{"compound": "As3P8Ir3Pt17", "space_group": "Cmmm", "method": "ML-r2SCAN meta-GGA", "second-order elastic constant C33 [GPa]": 309}
{"compound": "trigonal Mn8Zn28B2O39", "space_group": "P3m1", "method": "ML-r2SCAN+U", "second-order elastic constant C33 [GPa]": 222}
{"compound": "rhombohedral CdGaSbSe", "space_group": "R3m", "method": "ML-r2SCAN+rVV10", "second-order elastic constant C33 [GPa]": 106}
{"compound": "hexagonal LaGe2Al2", "space_group": "P-62c", "method": "ML-r2SCAN meta-GGA", "second-order elastic constant C33 [GPa]": 122}
{"compound": "In5Cu3Si3Se2SO12", "space_group": "P-1", "method": "ML-r2SCAN+rVV10 and r2SCAN", "second-order elastic constant C33 [GPa]": 119}
{"compound": "tetragonal ZnCoPt2", "space_group": "P4/mmm", "method": "ML-r2SCAN meta-GGA", "second-order elastic constant C33 [GPa]": 259}
{"compound": "tetragonal CoNi3Ga4", "space_group": "P4/mmm", "method": "ML-r2SCAN meta-GGA", "second-order elastic constant C33 [GPa]": 215}
{"compound": "Ga6Pd4RuPt", "space_group": "P3m1", "method": "ML-r2SCAN meta-GGA", "second-order elastic constant C33 [GPa]": 234}
{"compound": "tetragonal CrRu4Ga2Al", "space_group": "I4_1/amd", "method": "ML-r2SCAN meta-GGA", "second-order elastic constant C33 [GPa]": 360}
{"compound": "monoclinic Cd2ScZrP4", "space_group": "P2/m", "method": "ML-r2SCAN meta-GGA", "second-order elastic constant C33 [GPa]": 127}
{"compound": "tetragonal BaIrGa", "space_group": "P4/nmm", "method": "ML-r2SCAN+rVV10", "second-order elastic constant C33 [GPa]": 19}
{"compound": "monoclinic Li2Nb2V7Mo2O28", "space_group": "Pc", "method": "ML-r2SCAN+U", "second-order elastic constant C33 [GPa]": 99}
{"compound": "triclinic VTe4O12", "space_group": "P1", "method": "ML-r2SCAN meta-GGA", "second-order elastic constant C33 [GPa]": 122}
{"compound": "triclinic C4H12BN", "space_group": "P-1", "method": "ML-r2SCAN+rVV10", "second-order elastic constant C33 [GPa]": 22}
{"compound": "tetragonal Ti4WC4", "space_group": "I4/m", "method": "ML-r2SCAN meta-GGA", "second-order elastic constant C33 [GPa]": 495}
{"compound": "orthorhombic ScLaAg3", "space_group": "Cmcm", "method": "ML-r2SCAN meta-GGA", "second-order elastic constant C33 [GPa]": 97}
{"compound": "orthorhombic Y28In5Si14As7Se15", "space_group": "Fdd2", "method": "ML-r2SCAN+rVV10", "second-order elastic constant C33 [GPa]": 141}
{"compound": "tetragonal Sc4AgAu5", "space_group": "P4/mmm", "method": "ML-r2SCAN meta-GGA", "second-order elastic constant C33 [GPa]": 155}
{"compound": "tetragonal Sr4Ni2Bi7", "space_group": "I4/mmm", "method": "ML-r2SCAN meta-GGA", "second-order elastic constant C33 [GPa]": 64}
{"compound": "trigonal Ca6AgSb2", "space_group": "P-31m", "method": "ML-r2SCAN+rVV10", "second-order elastic constant C33 [GPa]": 53}
{"compound": "monoclinic Sn2F3", "space_group": "C2/m", "method": "ML-r2SCAN meta-GGA", "second-order elastic constant C33 [GPa]": 38}
{"compound": "orthorhombic LuPdAs", "space_group": "Pnma", "method": "ML-r2SCAN meta-GGA", "second-order elastic constant C33 [GPa]": 212}
{"compound": "monoclinic Mg9Al31Fe2Pd6", "space_group": "Pm", "method": "ML-r2SCAN meta-GGA", "second-order elastic constant C33 [GPa]": 152}
{"compound": "Gd2Al12P7", "space_group": "Pm", "method": "ML-r2SCAN meta-GGA", "second-order elastic constant C33 [GPa]": 141}